{"formula": "triclinic Si6H10N6O4", "sg": "P-1", "xc": "ML-r²SCAN+SOC", "SOC-induced conduction-band spin splitting [meV]": 0.0}
{"formula": "triclinic K5Na5Se2S3", "sg": "P-1", "xc": "ML-r²SCAN+SOC", "SOC-induced conduction-band spin splitting [meV]": 0.0}
{"formula": "monoclinic K3Zn2CdB3F18", "sg": "P21", "xc": "ML-r²SCAN+SOC", "SOC-induced conduction-band spin splitting [meV]": 0.0}
{"formula": "Tl2MgGeSe4", "sg": "I-42m", "xc": "ML-r²SCAN+SOC", "SOC-induced conduction-band spin splitting [meV]": 0.1}
{"formula": "triclinic KV3O6(SeO3)2", "sg": "P-1", "xc": "ML-r²SCAN+SOC", "SOC-induced conduction-band spin splitting [meV]": 0.0}
{"formula": "orthorhombic Sr2Ce2Nb2RuWN10", "sg": "Cmc21", "xc": "ML-r²SCAN+SOC", "SOC-induced conduction-band spin splitting [meV]": 10.0}
{"formula": "ZrHTeBr", "sg": "R3m", "xc": "ML-r²SCAN+SOC", "SOC-induced conduction-band spin splitting [meV]": 41.9}
{"formula": "monoclinic Ca3Al2P4", "sg": "C2/c", "xc": "ML-r²SCAN+SOC", "SOC-induced conduction-band spin splitting [meV]": 0.0}
{"formula": "monoclinic C20H12Al2Br2", "sg": "P21/c", "xc": "ML-r²SCAN+SOC", "SOC-induced conduction-band spin splitting [meV]": 0.0}
{"formula": "monoclinic YTaSe4", "sg": "C2/c", "xc": "ML-r²SCAN+SOC", "SOC-induced conduction-band spin splitting [meV]": 0.0}
{"formula": "CdMg2Te3", "sg": "I213", "xc": "ML-r²SCAN+SOC", "SOC-induced conduction-band spin splitting [meV]": 0.0}
{"formula": "monoclinic Na2MgZrSe4", "sg": "P2/m", "xc": "ML-r²SCAN+SOC", "SOC-induced conduction-band spin splitting [meV]": 0.0}
{"formula": "Cs6SnCl8", "sg": "Fm-3m", "xc": "ML-r²SCAN+SOC", "SOC-induced conduction-band spin splitting [meV]": 0.0}
{"formula": "triclinic Na2TlAs3H8Pb6Br16", "sg": "P-1", "xc": "ML-r²SCAN+SOC", "SOC-induced conduction-band spin splitting [meV]": 0.0}
{"formula": "tetragonal Hf2Ni2TlBi", "sg": "I-42d", "xc": "ML-r²SCAN+SOC", "SOC-induced conduction-band spin splitting [meV]": 12.8}
{"formula": "monoclinic BaTeF", "sg": "C2/m", "xc": "ML-r²SCAN+SOC", "SOC-induced conduction-band spin splitting [meV]": 0.0}
{"formula": "monoclinic LiLa(CO3)2", "sg": "C2/c", "xc": "ML-r²SCAN+SOC", "SOC-induced conduction-band spin splitting [meV]": 0.0}
{"formula": "monoclinic C8H13F2N3O3Se", "sg": "P21", "xc": "ML-r²SCAN+SOC", "SOC-induced conduction-band spin splitting [meV]": 0.1}
{"formula": "monoclinic Ba2GeO3", "sg": "Pm", "xc": "ML-r²SCAN+SOC", "SOC-induced conduction-band spin splitting [meV]": 0.6}
{"formula": "orthorhombic Ba3SrPd8Se12", "sg": "Aea2", "xc": "ML-r²SCAN+SOC", "SOC-induced conduction-band spin splitting [meV]": 0.1}
{"formula": "orthorhombic BiOCl", "sg": "Pnma", "xc": "ML-r²SCAN+SOC", "SOC-induced conduction-band spin splitting [meV]": 0.0}
{"formula": "orthorhombic Ca3P4", "sg": "Fdd2", "xc": "ML-r²SCAN+SOC", "SOC-induced conduction-band spin splitting [meV]": 0.1}
{"formula": "monoclinic Ag2CaCd2S4", "sg": "C2/m", "xc": "ML-r²SCAN+SOC", "SOC-induced conduction-band spin splitting [meV]": 0.0}
{"formula": "cubic Ba4Bi2O9", "sg": "Pn-3m", "xc": "ML-r²SCAN+SOC", "SOC-induced conduction-band spin splitting [meV]": 0.0}
{"formula": "orthorhombic MgCdS2", "sg": "Pnma", "xc": "ML-r²SCAN+SOC", "SOC-induced conduction-band spin splitting [meV]": 0.0}
{"formula": "monoclinic BiBS3", "sg": "P21/c", "xc": "ML-r²SCAN+SOC", "SOC-induced conduction-band spin splitting [meV]": 0.0}
{"formula": "trigonal Cs2LiScI6", "sg": "P-3m1", "xc": "ML-r²SCAN+SOC", "SOC-induced conduction-band spin splitting [meV]": 0.0}
{"formula": "triclinic FrK2F12", "sg": "P1", "xc": "ML-r²SCAN+SOC", "SOC-induced conduction-band spin splitting [meV]": 0.2}
{"formula": "monoclinic K2SnCl4F2", "sg": "C2/m", "xc": "ML-r²SCAN+SOC", "SOC-induced conduction-band spin splitting [meV]": 0.0}
{"formula": "trigonal KNbTeO6", "sg": "P-3m1", "xc": "ML-r²SCAN+SOC", "SOC-induced conduction-band spin splitting [meV]": 0.0}
{"formula": "orthorhombic Rb2Na2PdO4", "sg": "Immm", "xc": "ML-r²SCAN+SOC", "SOC-induced conduction-band spin splitting [meV]": 0.0}
{"formula": "orthorhombic CuAlHfSe4", "sg": "Imma", "xc": "ML-r²SCAN+SOC", "SOC-induced conduction-band spin splitting [meV]": 0.0}